ML-GW (G₀W₀@r²SCAN) predicts that Zn3SeS2 [Cc] has a predicted band gap of 3.3 eV.
ML-HSE06 predicts that Ce1 Cl1 O2 Pd1 [P-1] has a predicted band gap of 1.4 eV.
ML-HSE06 predicts that F4 Fr2 Zn1 [I4/mmm] has a predicted band gap of 6.3 eV.
ML-HSE06 predicts that Ba2 S3 Se4 Te1 Zn2 [C2/m] has a predicted band gap of 1.2 eV.
ML-HSE06 predicts that Pr4O4(AsO4)Cl [P42/m] (remark: 4f levels left out) has a predicted band gap of 5.5 eV.
ML-HSE06 predicts that Cs1 Cu3 Se4 Ti1 [P2] has a predicted band gap of 2.3 eV.
ML-HSE06 predicts that EuCu(OH)4·H2O [P-1] has a predicted band gap of 2.8 eV.
ML-HSE06 gives Al2 Cr8 Ta1 V1 [P4/mmm] a predicted band gap of 0.0 eV.
ML-HSEsol gives Ca1 In6 Mg2 P12 Sn3 [P-1] a predicted band gap of 1.6 eV.
ML-HSE06 predicts that Na2BeH4 [Pnma] has a predicted band gap of 6.0 eV.
ML-HSE06 predicts that Ag2 Hg1 Se3 Sn1 Te1 [P1] has a predicted band gap of 0.7 eV.
ML-HSE06 predicts that CsReO2Cl4 [P21/c] has a predicted band gap of 2.9 eV.